In0.05Ga0.95N / ML-estimated forbidden gap / 3.22 electron volts

Sr2S3 / ML-estimated forbidden gap / 2.74 electron volts

MoFeN3 / ML-estimated forbidden gap / 0.49 electron volts

MgAgPO4 / ML-estimated forbidden gap / 4.96 electron volts

orthorhombic Al1.5Ga2.5Bi2O9 (Pbam) / ML-estimated forbidden gap / 2.68 electron volts

Ni0.6Mg0.4CdGeSe4 / ML-estimated forbidden gap / 1.84 electron volts

P4Ge0.05S9.95 / ML-estimated forbidden gap / 4.14 electron volts

Cs3Fe0.6In2.4P4O16 / ML-estimated forbidden gap / 2.15 electron volts

Sr2TeNiS6 / ML-estimated forbidden gap / 0.52 electron volts

Lu0.95Yb0.05TlS2 / ML-estimated forbidden gap / 2.26 electron volts

Hg0.04Mn0.96Bi2Te4 / ML-estimated forbidden gap / 0.07 electron volts

Cu3SiCl2O1.6S2.4 / ML-estimated forbidden gap / 2.99 electron volts